These calculated values have been blurred a little, so none is exact

* tetragonal ZrO₂, Alᵢ diffusion, +3 charge state: approximate r²SCAN (remark: 1 of the search's elastic bands or relaxations gave no result, which could hide a lower path; The r2SCAN search in 96 sites also met a path whose top is at only about 2.1 eV) migration energy in the (0 0 1) plane 2.93 eV
* tetragonal SnO, Arᵢ diffusion, neutral: approximate HSE06 (remark: The lowest form's or the saddle's largest moves, in the smaller cell and then in HSE06, add up to over 0.8 Å, so HSE06's value is less sure) migration energy in the (0 0 1) plane 0.18 eV
* CdTe, Geᵢ diffusion, +2 charge state: approximate r²SCAN migration barrier for 3D diffusion 0.76 eV
* monoclinic HfO₂, Asᵢ diffusion, -1 charge state: approximate HSE06 migration energy in the (1 0 0) plane 1.55 eV
* InP, Agᵢ diffusion, +1 charge state: approximate r²SCAN migration barrier for 3D diffusion 0.58 eV
* zircon-type HfSiO₄, Niᵢ diffusion, neutral: approximate HSE06 E_mig along [0 0 1] 0.36 eV
* TiO2 (space group P42/mnm), As migration by the interstitial mechanism, rutile, charge +5: approximate r²SCAN (remark: The test that the top is a first-order saddle didn't settle) E_mig along [0 0 1] 0.29 eV
* Si (space group Fd-3m), Ag migration by the interstitial mechanism, diamond-cubic, charge +1: approximate r²SCAN migration barrier for 3D diffusion 0.51 eV
* YOF (space group R-3m), B migration by the interstitial mechanism, rhombohedral, charge +3: approximate HSE06 (remark: In r2SCAN a form with the displaced host atom further from the guest, or the host further rearranged, lies up to 0.2 eV below the lowest compact form; In r2SCAN the search met a form with two or more host atoms on other elements' sites, 1.2 eV under the path's top) migration energy in the (0 0 1) plane 1.03 eV
* GaN, Mgᵢ diffusion, +2 charge state: approximate r²SCAN migration barrier for 3D diffusion 2.05 eV
* rock-salt TiC, Fᵢ diffusion: approximate r²SCAN migration barrier for 3D diffusion 4.64 eV
* Ge (space group Fd-3m), vanadium migration by the interstitial mechanism, diamond-cubic, charge +2, unpaired electrons: 3: approximate HSE06 migration barrier for 3D diffusion 1.1 eV